Typical value at room temperature, ML-estimated linear thermal expansion coefficient of Ir2In8Te: 13.3 10⁻⁶/K